Estimates, from a fitted model

compound | ML-estimated bandgap [eV]
LiZr2BiO6 3.45
Cs3Na2SnAs3 0.76
Li0.6Cs0.4I 5.71
MgInW2O8 3.97
Zn0.05Ga0.95Sb0.97Te0.03 0.75
Bi0.83Sb1.17Te1.7Se1.3 0.23
Bi2Mg2Sr 0.44
ErNbS4 1.72
PPb3O5F 3.90
CsAlS2 4.70
CLaO4Rb 6.23
SrVAgO4 2.75
K0.92Rb0.08V2I3O13 2.29
K0.25Ag0.75RhO2 1.54
CdCuSnSe3 1.18
Na2Y3Fe2As5 0.36
Ba0.6Co0.4Rh2O4 1.28
TlSb3MnS6 1.38
I41/a Pb0.95Hg0.05WO4 4.11
Pbam ZrY3N5 1.77
Er2HgSe4 1.30
CuAlBr3.88F0.12 4.28
PPbO3 4.28
Zn0.25Hg0.75S 1.11
BaAl2Se4 4.19
BaGa2Sb3 0.16
Cs2NaCoCl6 2.80
Ba1.8Eu0.2CdP2 1.08
Zr1.86CuSe4 0.71
CsYO2 4.78
LaYSe3 1.57
Fd-3m Si0.99Cu0.01 1.13